Every entry in this file is a machine-learned estimate of what the listed functional would return, not a calculated or measured result. Some random noise has been added.

If you need the bulk-to-interface transfer energy (dopant energy at the best interface site minus that in the semiconductor) for an interstitial N atom in the interfacial region of YNi/Si(001) (remark: an idealized interface), surrogate DFT (r2SCAN) gives -2.60 eV.
Surrogate hybrid DFT (HSE06) predicts the pair binding energy for neutral pair from neutral constituents (positive if bound) for Sc on Si's site next to interstitial Ta in zinc-blende SiGe (F-43m, an ordered alloy) to be 2.22 eV.
Checked the surrogate r2SCAN+rVV10 relaxed separation work for a film of Ag(111) on LaAlO3(10-14) with Mg at 12.3 atoms per nm² at the interface (remark: this method failed a lab check: a work of adhesion's change between two substrates) and got about 1.5 J/m².
The value we adopt for the surrogate r2SCAN+rVV10 relaxed work of separation of the K(110)-on-rock salt-structured TaN(110) interface carrying 10.6 B atoms per square nanometre (remark: this method has passed no lab check, and failed one on pairs that react) is 1.49 J/m².
For a pair made of a Bi-for-Al substitution and a Pd interstitial defect in rhombohedral LAO, the surrogate hybrid DFT (HSE06) complex binding energy (energy cost of separating the pair) for neutral defects is 1.5 eV.
Question: For the Ag(001)/CdF2(111) stack with 2.0 O atoms per square nanometre between the layers (remark: this method failed a lab check: a work of adhesion's change between two substrates), what is the work of separation (relaxed, with the impurity staying on whichever surface gives the lower energy) in surrogate r2SCAN+rVV10? Answer: 0.81 J/m².
